Estimated by a model fitted to DFT

compound  symmetry  system  functional  result
HfZrO4  Pc  1NN complex of Ca occupying one Zr site with an interstitial Zr atom, an ordered alloy  ML-HSE06  defect-pair binding energy for Ca_Zr(-2) + Zr_i(-2) → Ca_Zr–Zr_i(-4) -0.11 eV
α-Al2O3  -  Cu on Al's site next to Ti on Al's site  estimated HSE06  binding energy of the complex formed via Cu_Al(0) + Ti_Al(+1) → Cu_Al–Ti_Al(+1) 0.35 eV
HfO2  Pca21  N atom occupying an O site next to a Ni interstitial  ML-predicted HSE06  binding energy (positive if they attract) (N_O(+1) + Ni_i(+2) → N_O–Ni_i(+3)) 0.79 eV
2H-MoS2  P63/mmc  Sr substituting for Mo next to a single Ga atom replacing S  ML-estimated HSE06  binding energy associated with Ga_S(0) + Sr_Mo(-1) → Ga_S–Sr_Mo(-1) 0.96 eV
Si2N2O  Cmc21  vacancy of N next to a vacancy of N  ML-HSE06  binding energy, neutral complex from neutral partners 1.53 eV
zinc-blende SiGe  F-43m  complex of Au in place of one Ge atom and a Na_i interstitial, an ordered alloy  ML-predicted HSE06  binding energy for E_F pinned at the conduction band's bottom 1.01 eV
BN  F-43m  nearest-neighbor pair of a Zn atom occupying a B site and substitutional Cd on the B sublattice  estimated HSE06  complex binding energy, Cd_B(0) + Zn_B(0) → Cd_B–Zn_B(0) 0.57 eV
c-Si  -  Au on Si's site next to Zn on Si's site  ML-HSE06  neutral complex dissociation energy 1.68 eV
monoclinic ZrO2  -  nearest-neighbour configuration of an interstitial O atom and one C atom in an interstitial position  estimated HSE06  stabilization energy of the pair in C_i(+2) + O_i(-2) → C_i–O_i(0) 1.9 eV
Ge-I  -  Zn_Ge substitutional defect next to interstitial Cr  ML-estimated HSE06  binding energy evaluated at the conduction band's bottom 0.83 eV
litharge-type SnO  -  first-neighbour pair formed by the Si_Sn substitutional defect and Sb at a site normally held by Sn  surrogate HSE06  complex binding energy for total charge +1 0.1 eV
InGaZnO4  P2/m  B_In-W_Zn complex, an ordered alloy  ML-HSE06  stabilization energy of the pair in B_In(0) + W_Zn(+3) → B_In–W_Zn(+3) 0.49 eV